Surrogate-model predictions

Nb(110)/TaSi₂(101̄1) / estimated r2SCAN+rVV10 (remark: this method has passed no lab check, and failed one on pairs that react) / work of separation 4.01 J m-2
orthorhombic Pd₃Te₂(021) deposited on orthorhombic CaTi₂O₄(001) / estimated r2SCAN+rVV10 / work of separation 1.64 J m-2
tetragonal Zr₅Te₄(110) deposited on cubic SrHg(100) / estimated r2SCAN+rVV10 / work of separation 1.05 J m-2
trigonal Sb₂Te(0001) deposited on aragonite-type LaBO₃(011) / estimated r2SCAN+rVV10 (remark: this method failed a lab check: work of separation) / work of separation 0.29 J m-2
hexagonal Re(0001) deposited on tetragonal CaMoO₄(112) / estimated r2SCAN+rVV10 (remark: this method failed a lab check: work of separation) / work of separation 1.26 J m-2
hexagonal MnBi(101̄0) deposited on orthorhombic Sc₂Te₃(001) / estimated r2SCAN+rVV10 (remark: this method failed a lab check: work of separation) / work of separation 0.97 J m-2
monoclinic CoGe(110) deposited on tetragonal TiAl₃(112) / estimated r2SCAN+rVV10 / work of separation 3.27 J m-2
NaTl-type LiGa(111) deposited on cubic Rb₂PbCl₆(111) / estimated r2SCAN+rVV10 (remark: this method failed a lab check: work of separation) / work of separation 2.01 J m-2
Fm-3m Co(111) on Cmc21 MoP2(021) / estimated r2SCAN+rVV10 / work of separation 3.31 J m-2
I4/mcm Cr5B3(101) on P63/m Nb3S4(10-10) / estimated r2SCAN+rVV10 / work of separation 2.72 J m-2
rock-salt CdO(100) deposited on tetragonal MgF₂(101) / estimated r2SCAN+rVV10 / work of separation 0.48 J m-2
hexagonal Pt₂Si₃(0001) deposited on hexagonal MoTe₂(0001) / estimated r2SCAN+rVV10 (remark: this method failed a lab check: work of separation) / work of separation 0.68 J m-2
Pm-3m Ti3InN(111) on P-3c1 Mg4Ta2O9(0001) / estimated r2SCAN+rVV10 (remark: this method failed a lab check: work of separation) / work of separation 1.24 J m-2
fluorite-type HgF₂(110) deposited on cubic ScF₃(100) / estimated r2SCAN+rVV10 / work of separation 0.86 J m-2
TiAl(101)/NbN(001) / estimated r2SCAN+rVV10 (remark: this method has passed no lab check, and failed one on pairs that react) / work of separation 2.38 J m-2
tetragonal Pd₄S(110) deposited on trigonal Er₂O₂Se(011̄1) / estimated r2SCAN+rVV10 (remark: this method failed a lab check: work of separation) / work of separation 1.45 J m-2